a hexagonal Hf5AgSn3(10-10) slab [P6_3/mcm] was studied in ML-r2SCAN, where its surface energy γ equals 1.38 J m⁻².
Within ML-r2SCAN with HSE06's shift, non-crystalline silicon boron oxide (B/(Si+B) = 0.14) (remark: a learned potential made the glass; this method failed a lab check) is found to have a predicted E_Tauc of 8.22 eV.
two-layer TaSe4I was studied in ML-r2SCAN+rVV10 (remark: this method failed a lab check), where its interfacial work of separation equals 0.271 J m⁻².
1L-ZrS2 contacted by Bi(0001) was studied in ML-r2SCAN+rVV10, where its W_ad (unrelaxed) equals 0.35 J m⁻².
Mo3Os on diamond(110) was studied in ML-r2SCAN, where its interfacial energy σ equals 3.98 J m⁻².
a Ge0.8125Si0.1875/Ge0.15625Si0.84375 heterostructure on Si(001) was studied in ML-HSE06+SOC (remark: this method failed a lab check), where its conduction band step from the first layer to the second layer equals -0.25 eV.
non-crystalline La-Si-Al-O-N (cation ratio La:Si:Al = 44:37:19, N/(N+O) = 0.24) was studied in ML-r2SCAN (remark: a learned potential made the glass), where its formation energy E_f equals -2.86 eV atom⁻¹.
Within ML-r2SCAN, cubic Sc3OB [Pm-3m] is found to have a bulk elastic modulus of 132 GPa.
Within ML-r2SCAN+U, triclinic VSc2Nb3Se12 [P-1] is found to have a predicted VBM–CBM gap of 0.09 eV.
Within ML-GW (G0W0 from r2SCAN), K3Ti2BrH3OF15 [P21/m] is found to have a predicted VBM–CBM gap of 7.22 eV.
Within ML-r2SCAN+rVV10, monolayer arsenene on Sn(100) is found to have a W_ad (unrelaxed) of 0.40 J m⁻².
Within ML-r2SCAN, monoclinic Ni8RuPtRh [C2/c] is found to have a resistivity ρ at 300 K of 11.6 micro-ohm cm.
Pt3Sn(111) on a rock salt-structured HfN(110) substrate was studied in ML-r2SCAN+rVV10 (remark: this method failed a lab check), where its ideal work of separation (W_sep) equals 3.67 J m⁻².
Within ML-r2SCAN+rVV10, amorphous Co63Bi37 oxide (remark: a learned potential made the glass) is found to have a modulus of elasticity of 63 GPa.
a tetragonal ScIr2Co3(001) slab [P4/mmm] was studied in ML-r2SCAN, where its energy of hydrogen adsorption with the regularized-restored SCAN (r²SCAN) functional equals -0.69 eV.
non-crystalline SiZrWHfOx (Si:Zr:W:Hf = 44:22:22:12) was studied in ML-r2SCAN+rVV10 (remark: a learned potential made the glass), where its modulus of elasticity equals 61 GPa.
Within ML-r2SCAN, triclinic Li2Mg2Pd5O13 [P-1] (temperature: 300) is found to have a directionally averaged lattice thermal conductivity κ_l at room temperature for a monoisotopic composition (Peierls–Boltzmann equation, r2SCAN) of 14.5 W m⁻¹ K⁻¹.
Nb at an interstitial site in monoclinic Cd5CaO6 [C2/m] was studied in an ML model of the study of a defect (r2SCAN, against HSE06's band edges) (remark: further charges may be stable), where its ΔH_f of the defect at E_F = E_VBM + E_g/2 in its most favorable growth limit equals -0.25 eV.
Within ML-r2SCAN, orthorhombic K3Zn(NO3)Cl4 [Pnma] is found to have an E_f of -1.62 eV atom⁻¹.
Within ML-HSE06+SOC, a Ga0.6875In0.3125As/Ga0.8125In0.1875P heterostructure on GaAs(001) (remark: this method failed a lab check) is found to have a valence band step from the second layer to the first layer of 0.49 eV.
Al0.875Ga0.125As0.9375Sb0.0625/In0.1875Al0.8125P on GaAs(001) was studied in ML-HSE06+SOC (remark: this method failed a lab check), where its conduction band step from the first layer to the second layer equals -0.31 eV.
Within ML-r2SCAN+rVV10, non-crystalline hafnium titanium zirconium oxide (Ti/(Hf+Ti+Zr) = 0.17, Zr/(Hf+Ti+Zr) = 0.15) (remark: a learned potential made the glass) is found to have a modulus of elasticity of 145 GPa.
Nb6SnSb [Pm-3] was studied in ML-r2SCAN, where its bulk elastic modulus equals 176 GPa.
Within ML-r2SCAN+rVV10, tetragonal La2AmI8 [P4_2/n] is found to have a bulk elastic modulus of 22.4 GPa.